Properties predicted by machine learning for materials that may not exist (not simulated directly)

formula & method & remark & mass density ρ_m [g/cm³] \\
\hline
melt-quenched amorphous Zn30.1W7.1Ga4.6O58.2 & ML-r2SCAN+rVV10 & a learned potential made the glass & 5.93 \\
amorphous Si37Co38P15Al10 & ML-r²SCAN & a learned potential made the glass & 5.41 \\
melt-quenched amorphous germanium-arsenic-selenium (52 at.% Ge, 6 at.% As and 42 at.% Se) & ML-r2SCAN+rVV10 & a learned potential made the glass & 4.83 \\
melt-quenched amorphous Zr35.7O50.2N14.1 & ML-r2SCAN+rVV10 & a learned potential made the glass & 5.56 \\
melt-quenched amorphous Sr20.6Ta16.8O62.6 & ML-r2SCAN+rVV10 & a learned potential made the glass & 6.17 \\
amorphous Sn54Se30Zr16 oxide & ML-r2SCAN+rVV10 & a learned potential made the glass & 5.57 \\
melt-quenched amorphous Si23.3Al7.4B4.6O64.7 & ML-r2SCAN+rVV10 & a learned potential made the glass & 2.25 \\
melt-quenched amorphous tin-tellurium-sulfur (44 at.% Sn, 42 at.% Te and 14 at.% S) & ML-r2SCAN+rVV10 & a learned potential made the glass & 5.58 \\
amorphous Ge40S23Te37 & ML-r2SCAN+rVV10 & a learned potential made the glass & 4.67 \\
amorphous Zn46Zr29In25 oxide & ML-r2SCAN+rVV10 & a learned potential made the glass & 5.89 \\
melt-quenched amorphous Al22.1Ta11.8Mg1.8O64.3 & ML-r2SCAN+rVV10 & a learned potential made the glass & 5.32 \\
melt-quenched amorphous tantalum-silver-antimony-selenium (38 at.% Ta, 24 at.% Ag, 25 at.% Sb and 13 at.% Se) & ML-r2SCAN+rVV10 & a learned potential made the glass & 10.55 \\